Crystal; Space group; Functional; Reflectance at 550 nm [%]
Al₁₆La₂Mg₂Pd₇; Im3̄m, no. 229; ML-r2SCAN; 57
In₄NiRh₃; R3̄m, no. 166; ML-r2SCAN; 45